{"formula": "a-Si₀.₈Al₀.₁₇Y₀.₀₃O₁.₃₁N₀.₃₉", "xc": "ML-r2SCAN", "remark": "a learned potential made the glass", "formation energy [eV/atom]": -2.5}